| formula | symmetry | theory | mean electron mass [m_e] |
|---|---|---|---|
| PH4Cl·PH3 | Pca21 | ML-r2SCAN+rVV10 | 1.01 |